## KTi7Br9Cl7 [F-43m, #216]
ML-HSE06 hybrid DFT results
predicted band gap Eg: 0.8 eV

## MgSbTe2I [P321, #150]
ML-HSE06 hybrid DFT results
predicted band gap Eg: 1.4 eV

## Ti16Si7Sn7Ge2 [P-1]
ML-HSE06 hybrid DFT results
predicted band gap Eg: 0.0 eV

## MnY2S4 [C2, #5]
ML-HSE06 hybrid DFT results
predicted band gap Eg: 2.4 eV

## Sc4Zr2Si6O19N2 [C2/m, #12]
ML-HSE06 hybrid DFT results
predicted band gap Eg: 4.3 eV

## Mg7FeMo16O56 [P1, #1]
ML-HSE06 hybrid DFT results
predicted band gap Eg: 2.4 eV

## K3Ba2US6 [C2/m]
ML-HSE06 hybrid DFT results
predicted band gap Eg: 2.8 eV

## Au5Mo18O54 [Cm, #8]
ML-HSE06 hybrid DFT results
predicted band gap Eg: 0.2 eV